Values estimated by a neural network.

[ML-r2SCAN] amorphous Si19Se27As54 (remark: a learned potential made the glass): dielectric constant κ (static) = 9.7
[ML-r2SCAN] melt-quenched amorphous Si₁₉.₅B₁₂Li₃.₈Al₂.₃O₆₂.₄ (remark: a learned potential made the glass): dielectric constant κ (static) = 4.23